Predictions of a model fitted to DFT for known or invented materials (not first-principles results):

At the ML-r2SCAN meta-GGA level, Na<sub>2</sub>Mo<sub>3</sub>O<sub>10</sub> (No. 15) shows a formation enthalpy of -2.14 eV atom⁻¹.

According to ML-r2SCAN meta-GGA, Hg<sub>4</sub>Cd<sub>4</sub>Zn<sub>7</sub>SnSe<sub>16</sub> (No. 40) has a predicted energy gap of 0.36 eV.

According to ML-r2SCAN+rVV10, ZrSiSe/1L GeSe has an ideal work of separation (unrelaxed) of 0.35 J m-2.

At the ML-r2SCAN meta-GGA level, Ta<sub>2</sub>W<sub>3</sub>V (No. 166) shows a formation enthalpy of -0.11 eV atom⁻¹.